Properties predicted by machine learning for materials that may not exist.

Within ML-r2SCAN+rVV10, tetragonal PrOCl(001)/orthorhombic Bi2GeO5(100) (remark: this method failed a lab check) is found to have a work of separation of 0.72 J/m². A (010)-oriented surface of GaLaSiO5 (space group Pnma, orthorhombic) was studied in ML-r2SCAN meta-GGA, where its ionization potential equals 6.85 eV. tetragonal TaAs(001) on top of rhombohedral NaRhO2(10-14) was studied in ML-r2SCAN+rVV10 with HSE06 band edges (remark: this method failed a lab check), where its electron barrier equals 1.52 eV. Within ML-HSE06 hybrid DFT, Li at the Cd position in CdGeP2 (space group I-42d, tetragonal) (remark: further charges may be stable) is found to have a transition level above valence band (0/-1) of 0.00 eV. Within ML-r2SCAN meta-GGA, NiAs2Au3O6F14 (space group R-3) is found to have a mean electron mass of 13.3 electron masses. Within ML-HSE06 hybrid DFT, NaCuOF (space group Pna21) is found to have a predicted band gap of 3.51 eV. LaAl0.5Sc0.5O3/CaTi0.75Ge0.25O3 on NdGaO3(001) was studied in an ML model of a dielectric-dependent hybrid+SOC (remark: this method failed a lab check), where its hole barrier from the first layer into the second equals 0.01 eV. YSm2LiTe5 (space group C2/m, monoclinic) was studied in ML-r2SCAN+rVV10 and PBEsol+U, where its static permittivity equals 18.5.